Estimates, from a fitted model

Each compound, then its ML-estimated zero-frequency dielectric constant
Co0.2011Ni0.481Fe2.3129O4: 17.2
Cl2O: 4.12
P4mm PbSn0.83Ti0.17O3: 159
Cu5O15Si3Ti2: 9.6
La4Hf3Cu4O16: 25.8
P63/mcm Li0.88Nb3Br3.63O0.37: 11.9
GdTi2NbO8: 30.5
YbFeMoO5: 15.0
Ba1.09Sr0.91InNbMo0.02O6.06: 29.8
Ba3NdTa3O12: 32.0
LaVS3: 21.8
NaCa3Cd16Sb13: 28.6
TiTaCoS6: 38.7
Nd2Te2O7 (Fd-3m, cubic): 15.4
NdAlSe3: 17.1
NdFeBiGeO6: 21.3
K2W3SO13: 16.1
orthorhombic TmGaO3: 16.5
HfTi2O6: 37.6
HoO6SnTa: 19.0
Sr4GdB3O10 (Cm, monoclinic): 10.8
Ba1.85Sr0.15TbCe0.018NbO6.036: 40.9
Cu1.92O0.78N0.276As0.024: 9.2
SrFe2Be2O6: 13.5